# Neural-network predictions (not simulated directly)

[ML-r2SCAN+rVV10] LaBiZnO4 (P4/nmm): elastic stiffness constant C12 = 92 GPa
[ML-HSE06+SOC] In0.9375Ga0.0625As0.125P0.875/In0.5Al0.125Ga0.375As heterojunction, coherently strained to (001)-oriented InP: estimated energy gap of the second layer = 0.82 eV
[ML-r2SCAN+SOC] Na3BSb2 (P21/c): k-linear spin-splitting coefficient of the valence band = 0.0000 eV Å
[ML-r2SCAN+rVV10 shifted to the HSE06 gap] C4H4KN3O5 (P21/c): direct optical absorption onset E_onset at 10 μm⁻¹ = 5.36 eV